These calculated values have been blurred a little, so none is exact

We ran approximate DFT-HSE06 on W_Hf-O_i in baddeleyite-type hafnia and found that its acceptor level (0/−) above E_v is 3.98 eV.